Rough figures, taken from calculations and perturbed at random.

Within approximate HSE06 hybrid DFT, the binding energy (neutral defects, positive if bound) for C on Si's site next to interstitial Cu in alpha-quartz SiO2 (P3221) (remark: C_Si–Cu_i can rearrange into a lower defect) comes to about 1.45 eV.
With approximate r2SCAN meta-GGA, the grain boundary segregation free energy for La in Ag at 500 K is about -1.04 eV.
Modelling Na solute in Pt at 550 K with approximate r2SCAN meta-GGA, one finds that the grain boundary segregation energy for the lowest-energy site is -0.75 eV.
Our approximate r2SCAN meta-GGA estimate of the dopant energy at the interface relative to that in bulk Al$_{0.25}$Ga$_{0.75}$N for a substitutional In impurity (Al or Ga site) at the Al$_{0.25}$Ga$_{0.75}$N/GaN(0001) interface (incorporated dose: 2.85x10^14 at/cm2) is about 0.1 eV.
The approximate r2SCAN (Ansatz, relaxing) result for the ΔE$_{seg}$ per defect of a Σ3(112) twin boundary in W with C occupying interstitial position 1 is about -1.67 eV.
The predicted metastable (0/−1) thermodynamic transition level below the conduction band edge for substitutional tin on the germanium site paired with hydrogen in an interstitial position in zinc-blende Si$_{0.5}$Ge$_{0.5}$ (ordered alloy), using approximate HSE06 hybrid DFT, is 0.1 eV.
Approximate r2SCAN meta-GGA predicts the ΔE$_{seg}$ per defect for a Σ17(410) grain boundary in Cu, second form, with its roomy atom taken out to be about -1.50 eV.
For substitutional germanium on the lanthanum site paired with an oxygen interstitial in hexagonal La$_{2}$O$_{3}$ (remark: the host may rearrange around Ge_La–O_i(-3)), the approximate r2SCAN meta-GGA (−1/−3) thermodynamic transition level above the valence band edge is about 3.3 eV.
Going by approximate r2SCAN+rVV10 with HSE06 band edges, the ΔE$_{c}$ (top layer relative to the bottom layer) for phosphorene on MgPSe3 should be -0.13 eV.
This section concerns the interface between Ir(001) and Y$_{2}$Si$_{2}$O$_{7}$(110) (remark: this method failed a lab check: a work of adhesion's change between two substrates), whose work of separation in approximate r2SCAN+rVV10 is about 1.72 J m-2.
